Neural-network predictions for known or invented materials:

ML-r2SCAN+rVV10 gives the HfSi2 (111)/Ba (110) interface (remark: this method failed a lab check) a W_sep of 1.68 J/m².

ML-r2SCAN+rVV10 predicts that the ZnF2 (110)/Ga (010) interface (remark: this method failed a lab check) has a W_sep of 0.69 J/m².

ML-DFT-r2SCAN predicts that melt-quenched amorphous Sr0.47Al0.43Si0.1O1.32 (remark: a learned potential made the glass) has an energy of formation per atom of -3.17 eV per atom.

ML-DFT-r2SCAN predicts that Ti3SeO8 (P41) has an optical dielectric constant of 5.26.

ML-DFT-r2SCAN predicts that the (111) surface of HfZr8 (Cmcm) has an E_vac − EF of 3.67 eV.

ML-r2SCAN+rVV10 gives Li6Ag4Cd2In7AsS20 (I-4) a B0 of 47.5 GPa.

ML-DFT-r2SCAN gives amorphous Sb70Mg22Ta8 oxynitride with 35% N (remark: a learned potential made the glass) an estimated electronic band gap taking tail states into account of 2.11 eV.

ML-r2SCAN+rVV10 predicts that I4/mmm SrO2 (001) deposited on I-42m Cu2ZnGeS4 (103) (remark: this method failed a lab check) has a W_sep of 0.48 J/m².

ML-r2SCAN+rVV10 gives the Hf2S6I bilayer (remark: this method failed a lab check) a work of separation W_sep of 0.290 J/m².

ML-DFT-r2SCAN gives the Hf4BN3(1 0 0) surface (Pmma) an E_surf of 1.77 J/m².

ML-r2SCAN+U gives NaMnP2O7 (P21) an average electron effective mass of 2.31 m_e.

ML-r2SCAN+rVV10 with HSE06 band edges predicts that P2/c MgWO4(010) on P63mc CdSe(10-10) has a VBO (MgWO4 relative to CdSe) of -2.16 eV.

ML-DFT-r2SCAN predicts that Cu3TaTe2Se2 (Cmm2) (temperature: 300) has a mean κ_lat at 300 K with no phonon–isotope scattering (r2SCAN phonon BTE) of 4.6 W/(m·K).

ML-DFT-HSE06 gives the samarium oxychloride(10-11) surface (R-3m) (from the bulk band edges) (remark: 4f levels left out) an IP of 8.10 eV.

ML-r2SCAN with HSE06 band edges predicts that Hf3Rh5 on 4H-SiC(0001) (remark: this method failed a lab check) has an Ec − EF at the interface of 1.40 eV.

ML-r2SCAN with hybrid band edges predicts that the a-Ga0.6Ta0.4O1.9/GaN interface (remark: a learned potential made the glass; this method failed a lab check) has a CBO (Ga0.6Ta0.4O1.9 relative to GaN) of 1.47 eV.

ML-DFT-r2SCAN predicts that a neutral Fe vacancy in Hf4FePt3 (I4/mmm) (Fe-rich) has an energy of formation of 0.64 eV.

ML-r2SCAN+rVV10 gives bilayer Mg2BiTe2 (remark: this method failed a lab check) a work of separation W_sep of 0.281 J/m².

ML-r2SCAN+rVV10 with HSE06 band edges gives a Pnma SrHfO3 (010)/I-42d CuGaS2 (101) stack a VBO (SrHfO3 relative to CuGaS2) of -2.02 eV.

ML-r2SCAN+rVV10 gives the Ba2Cu2Al(1 0 0) surface (I4) an E_surf of 0.58 J/m².

ML-r2SCAN+rVV10 predicts that the Nb2O5 (110)/Y (0001) interface (remark: this method failed a lab check) has a W_sep of 3.50 J/m².

ML-r2SCAN+rVV10 predicts that the FeCl3 bilayer (remark: this method failed a lab check) has a work of separation W_sep of 0.192 J/m².

ML-DFT-HSE06 predicts that a Nb-for-Th substitution (NbTh) in thorium nitride bromide (P4/nmm) (remark: further charges may be stable) has an E(-/0) - E_VBM of 3.34 eV.

ML-DFT-r2SCAN gives Li3Cu4GeP3 (P42/m) an estimated band-gap energy of 0.00 eV.